Surrogate-model predictions

| Compound | Symmetry | Case | Functional | Result |
|---|---|---|---|---|
| low quartz (SiO2) | - | germanium on the silicon site paired with selenium at an oxygen site | ML-predicted HSE06 | binding energy for Ge_Si(0) + Se_O(+2) + h⁺ → Ge_Si–Se_O(+3) 0.99 eV |
| ceria (CeO2) | Fm-3m | complex of a single K interstitial and Na at an interstitial site at nearest-neighbour separation | ML-estimated HSE06 | binding energy of the complex formed via K_i(+1) + Na_i(+1) → K_i–Na_i(+2) 0.06 eV |